At the ML-r2SCAN+rVV10 level, monolayer PtSe2 on AuIn2(111) shows an unrelaxed separation energy per unit area of 0.58 J/m².